Machine-learning estimates, not calculations

At the estimated r2SCAN+rVV10 level, I4/mmm WSi2(110) on top of P4/nmm TaMoN(001) shows a work of separation of 2.1 J/m². At the estimated r2SCAN+rVV10 level, I4/mmm WSi2(110) on top of I4/mmm K2MgH4(001) (remark: this method failed a lab check: work of separation) shows a work of separation of 1.12 J/m². At the estimated r2SCAN+rVV10 level, P63/mmc PdTe(10-10) on Im-3m Na(100) shows a work of separation of 1.38 J/m². According to estimated r2SCAN+rVV10, R-3m RbDyS2(0001) on top of R-3m NaYS2(0001) has a work of separation of 1.2 J/m². According to estimated r2SCAN+rVV10, P6_3/mcm Ta5N6(0001) on top of P6_3/mmc La(0001) has a work of separation of 2.47 J/m². At the estimated r2SCAN+rVV10 level, Cmcm ZrSi2(010) on P42/ncm AuBr(001) (remark: this method failed a lab check: work of separation) shows a work of separation of 1.63 J/m². According to estimated r2SCAN+rVV10, Pa-3 CuS2(110) on top of I-43d Y2C3(110) has a work of separation of 3.24 J/m². At the estimated r2SCAN+rVV10 level, Pm-3m BaMoO3(111) on top of P6_3/mmc CuS(0001) shows a work of separation of 2.58 J/m².